Predictions of a model fitted to DFT for real and hypothetical materials.

With ML-r2SCAN meta-GGA, we obtain for HgSbO3 (P41212) (at 300 K) a κ_lat without phonon-isotope scattering of 1.15 W/mK.
Calculations on MgLa2SiO6 (R-3) (T = 300 K) with ML-r2SCAN meta-GGA yield a κ_lat without phonon-isotope scattering of 4.9 W/mK.
With ML-r2SCAN meta-GGA, we obtain for Zr7TiO16 (zirconium titanium oxide) (Immm) (temperature: 300) a r2SCAN-BTE orientationally averaged lattice thermal conductivity at 300 K in the isotopically pure limit of 5.2 W/mK.
With ML-r2SCAN+rVV10, we obtain for AlMg4Li2BS8 (P321) a r2SCAN-BTE orientationally averaged lattice thermal conductivity at 300 K in the isotopically pure limit of 4.6 W/mK.